Estimates, from a fitted model

# ML-estimated formation enthalpy [eV/atom]; ML-estimated bulk modulus K [GPa]; ML-estimated atomic volume [Å³]
Na2CaGeO4 is -2.4 65 13.85
rhombohedral INSi [R3m] is -0.78 29 23.9
cubic CoSiCe2 [Fm-3m] is -0.59 56 22.9
Pr2SSe2 is -2.3 70 26.0
RbReS4 is -0.68 15 27.1
K4CoO3 is -1.4 38 20.5
SrCu2MnTeO7 is -1.7 120 11.93
I2O7 is -0.14 28 14.39
HoW2 is 0.00 170 19.60
orthorhombic V2NiS6 [Pbca] is -0.76 54 17.25
Al1.15TePd0.85 is -0.62 61 22.0
KCr4BrO6 is -2.2 80 13.76
Zn2PF9 is -2.8 41 12.04
MoC is -0.19 350 10.25
Mo2SiLi4O10 is -2.4 59 11.63
AlTi4O8 is -3.3 210 10.32
ScMn4 is -0.18 110 14.28
CuSb is -0.03 71 19.56
Ti5N4 is -1.7 240 10.55
MoTi2S6 is -1.2 52 18.64
Sc2Ta is -0.03 80 22.0
NaZnBr3 is -1.4 15 29.1
Gd(HSe)3 is -0.8 28 18.42
CaZn3Ag3BrF10 is -2.3 73 14.22